Surrogate-model predictions

diamond, first-neighbour pair formed by one Ga atom in place of a host C atom and an extra Li atom between lattice sites by surrogate HSE06 => binding energy, neutral complex from neutral partners 5.6 eV
InGaAs2 (P-4m2), migration of interstitial tungsten, ordered zinc-blende, charge +4 by estimated r2SCAN => rate-limiting migration barrier 1.37 eV
Ge, interstitial Ta atoms in charge state +1, diamond-cubic by estimated HSE06 => migration barrier 1.59 eV
bixbyite Y2O3, Ge on Y's site next to interstitial Fe by ML-predicted HSE06 => binding energy in the neutral charge state 1.97 eV
InGaZnO4 (P2/m), Ga_Zn-Nb_Ga pair, an ordered alloy by estimated HSE06 => binding energy (positive if they attract) (between neutral defects) -0.62 eV
BN (F-43m), P on B's site next to Sb on B's site by surrogate HSE06 (remark: shallow levels aren't counted) => ε(+1/0) measured down from the conduction band edge 1.76 eV
rock-salt MgO, 1NN complex of Mn at a site normally held by Mg with a single Cr interstitial by estimated HSE06 (remark: shallow levels aren't counted) => transition level below conduction band (0/-1) 0.83 eV
bixbyite In2O3 (Ia-3), Sc on the In sublattice adjacent to Si substituting for O by ML-estimated HSE06 => binding energy for Sc_In(0) + Si_O(+6) → Sc_In–Si_O(+6) 0.73 eV
ceria (CeO2) (Fm-3m), nearest-neighbor pair of a lithium atom at an interstitial site and a V_O vacancy by ML-predicted HSE06 (remark: shallow levels aren't counted) => transition level below conduction band (+3/+1) 0.94 eV
HfSiO4 (I41/amd), +3 state of interstitially diffusing Mn, zircon-type by ML-predicted HSE06 => long-range migration barrier 0.69 eV
α-quartz SiO2, C on Si's site next to Cu on Si's site by ML-estimated HSE06 (remark: shallow levels aren't counted) => transition level above valence band (+1/0) 0.83 eV
ZnO (P63mc), H migration by the interstitial mechanism, wurtzite, charge -1 by ML-predicted r2SCAN => migration barrier 1.05 eV